# Values estimated by a neural network for known or invented materials (not calculations)

formula & symmetry & system & method & remark & result \\
\hline
single-layer bismuth telluride in contact with thallium (0001) & - & - & ML-r2SCAN+rVV10 with HSE06 band edges & this method failed a lab check & n-type barrier height -0.85 eV \\
Ta3Co16Sb3Te6P3Rh6 & P4/nmm & - & ML-r2SCAN & - & formation energy per atom -0.30 eV per atom \\
amorphous Si57La38Ta5 oxide & - & - & an ML model of a learned potential & - & ρ 4.24 g/cm3 \\
monolayer ZrS2 on Ni(100) & - & - & ML-r2SCAN+rVV10 with HSE06 band edges & this method failed a lab check & n-type barrier height 0.54 eV \\
a-(ZrO$_{2}$)$_{0.533}$(HfO$_{2}$)$_{0.233}$(P$_{2}$O$_{5}$)$_{0.111}$(TiO$_{2}$)$_{0.122}$ & - & - & ML-r2SCAN & a learned potential made the glass & zero-frequency dielectric constant 16.7 \\
Pd(111) on C(111) (diamond structure) & - & - & ML-r2SCAN+rVV10 & this method failed a lab check & ideal work of separation (W$_{sep}$) 2.15 J/m^2 \\
ZnGaAsS & No. 31 & - & ML-r2SCAN+rVV10 & - & predicted band-gap energy 1.51 eV \\
calcium (111) in contact with Mg-ended potassium magnesium fluoride (001) (cubic perovskite type) & - & - & ML-r2SCAN+rVV10 & this method failed a lab check & ideal work of separation (W$_{sep}$) 0.56 J/m^2 \\
a-(Ta$_{2}$O$_{5}$)$_{0.481}$(ZrO$_{2}$)$_{0.519}$ & - & - & ML-r2SCAN with HSE06's shift & a learned potential made the glass; this method failed a lab check & predicted band gap energy by the Tauc method 4.74 eV \\
a-(TeO$_{2}$)$_{0.844}$(Ta$_{2}$O$_{5}$)$_{0.156}$ & - & - & ML-r2SCAN+rVV10 & a learned potential made the glass & ρ 6.10 g/cm3 \\
AlIr & Pnma & (010) surface & ML-r2SCAN & - & ΔE_H* (r2SCAN) -0.63 eV \\
WMoTe$_{2}$Se$_{2}$ & No. 187 & Nb-for-Mo substitution (Nb$_{Mo}$) & ML-r2SCAN+rVV10 with HSE06 band edges & further charges may be stable & acceptor ionization energy (0/−) 0.08 eV \\
PdSiTeS$_{2}$ & No. 12 & - & ML-r2SCAN+rVV10 & - & CBM effective mass 0.50 m_e \\
AlAsSb (37.5% Sb)/indium phosphide heterojunction on a (110) MgSe substrate & - & - & ML-HSE06 + spin-orbit coupling & this method failed a lab check & valence band offset ΔE$_{v}$ (positive if lower in InP) 0.41 eV \\
a-Si$_{0.56}$Y$_{0.33}$Al$_{0.11}$O$_{0.985}$N$_{0.53}$ & - & - & ML-r2SCAN with HSE06's shift & a learned potential made the glass; this method failed a lab check & predicted band gap energy by the Tauc method 4.78 eV \\
a-Zr$_{0.9}$Ta$_{0.1}$O$_{2.05}$ in contact with single-layer molybdenum diselenide & - & - & ML-r2SCAN with hybrid band edges & a learned potential made the glass; this method failed a lab check & electron tunneling barrier 1.34 eV \\
a-(Al$_{2}$O$_{3}$)$_{0.35}$(Sc$_{2}$O$_{3}$)$_{0.276}$(TiO$_{2}$)$_{0.374}$ & - & - & ML-r2SCAN & a learned potential made the glass & zero-frequency dielectric constant 16.3 \\
In0.125Al0.1875Ga0.6875Sb/In0.125Ga0.875As on InP(001) & - & - & ML-HSE06 + spin-orbit coupling & this method failed a lab check & conduction band offset ΔE$_{c}$ (positive if lower in In$_{0.125}$Al$_{0.1875}$Ga$_{0.6875}$Sb) -0.72 eV \\
nickel (111) in contact with magnesium tungstate ($\bar{1}$11) (wolframite type) & - & - & ML-r2SCAN+rVV10 with HSE06 band edges & - & n-type barrier height 0.97 eV \\
CaYCuTeSe$_{2}$ & No. 63 & Ir-for-Te substitution (Ir$_{Te}$) & ML-HSE06 & further charges may be stable & acceptor ionization energy (0/−) 0.46 eV \\
cubic barium selenide (100) covered by orthorhombic bismuth trifluoride (101) & - & - & ML-r2SCAN+rVV10 with HSE06 band edges & - & valence band offset ΔE$_{v}$ (positive if lower in BaSe) -3.34 eV \\
Fm-3m CaF2(111) on P-4m2 Si3Ge(112) [diamond structure (110)] & - & - & ML-r2SCAN+rVV10 with HSE06 band edges & - & valence band offset ΔE$_{v}$ (positive if lower in Si$_{3}$Ge) -6.14 eV \\
rhenium/zinc oxide (0001) & - & - & ML-r2SCAN & - & areal energy density of the interface 1.24 J/m^2 \\
Sr2YLuAsBr4Cl3 & P-1 & - & ML-r2SCAN+rVV10 & - & modulus of rigidity 13.0 GPa \\